Surrogate-model predictions

Q: What does ML-HSE06 give for Mo substituting for Ga paired with O in place of one N atom in wurtzite GaN (remark: shallow levels aren't counted)?
A: The transition level for +2/+1 relative to the VBM is 1.72 eV.

Q: What does ML-predicted r2SCAN give for W in interstitial configuration in charge state 0 in orthorhombic Si2N2O?
A: The migration barrier is 1.01 eV.